ML estimates for materials that may not exist (not simulated directly)

Compound; Space group; Case; Functional; Remark; (0/1−) charge transition level above the VBM [eV]
WCu2O4; P-1, #2; tungsten-site lanthanum; ML-DFT-HSE06; further charges may be stable; 0.64
YBa2SbO6; Fm-3m, #225; yttrium-site magnesium; ML-r2SCAN with HSE06 band edges; further charges may be stable; 0.80
In2SrP2; P63/mmc, #194; phosphorus-site silicon; ML-DFT-HSE06; further charges may be stable; 0.01
BeSiAs2; P212121; As on Be's site; ML-DFT-HSE06; further charges may be stable; 1.46